| formula | space group | method | remark | result |
|---|---|---|---|---|
| PtTa on amorphous ZrO2 | - | ML-DFT-r2SCAN | a learned potential made the glass; this method failed a lab check | effective workfunction Φ_eff 4.14 eV |
| melt-quenched amorphous (Y2O3)0.401(SiO2)0.54(Li2O)0.058 | - | ML-r2SCAN+rVV10 | a learned potential made the glass | E_form -3.48 eV per atom |
| Ba4GaMg3O12 | R-3m | ML-DFT-r2SCAN | - | predicted bandgap 0.00 eV |
| K2BaMgSbP | I-4c2 | ML-DFT-HSE06 | - | high-frequency dielectric constant 6.83 |
| Ag3Cl (010) surface | Pmmn | ML-DFT-PBEsol | - | WF 4.91 eV |
| ZnTe(110)/YPO4(100) | - | ML-r2SCAN+rVV10 | this method failed a lab check | interface separation energy 0.53 J/m² |
| HgAl4P4Se (11-20) surface | R3m | ML-DFT-r2SCAN | - | surface formation energy 0.81 J/m² |
| ordered Al3.5Ga0.5O (311) surface | Fm-3m | ML-DFT-r2SCAN | - | surface formation energy 0.63 J/m² |